Neural-network predictions for possibly hypothetical materials (not first-principles results):

| crystal | functional | interface energy [J/m²] |
|---|---|---|
| TiZn2/SiGe(110) Schottky contact | ML-DFT-r2SCAN | 0.6 |